Estimates for ideal, clean interfaces

AlTi4N3(0001)/Pt2Si3(0001) interface by ML-r2SCAN+rVV10 -> work of separation 4.48 J/m²
LaRh(010)/NbSb2(20-1) interface by ML-r2SCAN+rVV10 -> work of separation 1.81 J/m²
Pnma CuSbS2(001) on Pmn21 Cu2HgSiS4(010) by ML-r2SCAN+rVV10 -> work of separation 0.68 J/m²
I41/amd YSi2(001) on Pmc21 InGaN2(100) [wurtzite (11-20)] by ML-r2SCAN+rVV10 (remark: this method failed a lab check: work of separation) -> work of separation 2.3 J/m²
Cmcm YGe3(021) on Fm-3m Th(110) by ML-r2SCAN+rVV10 -> work of separation 2.64 J/m²
VB2(10-11)/Ni2Si(101) interface by ML-r2SCAN+rVV10 -> work of separation 3.56 J/m²
Nb(110) deposited on tungsten carbide-structured MoC(10−10) by ML-r2SCAN+rVV10 (remark: this method has passed no lab check, and failed one on pairs that react) -> work of separation 5.99 J/m²
MoP(10-10)/PdSi(101) interface by ML-r2SCAN+rVV10 -> work of separation 1.87 J/m²
TbAsO4(110)/CaO2(001) interface by ML-r2SCAN+rVV10 -> work of separation 0.85 J/m²
YB2(10-11)/ZrSi2(001) interface by ML-r2SCAN+rVV10 -> work of separation 2.06 J/m²
Ga(100)/TiAl(001) interface by ML-r2SCAN+rVV10 -> work of separation 4.14 J/m²
Au(001) deposited on rock salt-structured VN(001) by ML-r2SCAN+rVV10 (remark: this method has passed no lab check, and failed one on pairs that react) -> work of separation 1.6 J/m²
Ru(10-10)/TaRu(111) interface by ML-r2SCAN+rVV10 -> work of separation 5.27 J/m²
Pt(001) deposited on molybdenum disilicide-structured MoSi2(001) by ML-r2SCAN+rVV10 (remark: this method has passed no lab check, and failed one on pairs that react) -> work of separation 5.25 J/m²
Pm-3m CuAu3(110) on Im-3m Li(110) by ML-r2SCAN+rVV10 -> work of separation 2.82 J/m²
Rh(111) deposited on X1 oxyorthosilicate-structured La2SiO5(−101) by ML-r2SCAN+rVV10 (remark: this method failed a lab check: a work of adhesion's change between two substrates) -> work of separation 1.4 J/m²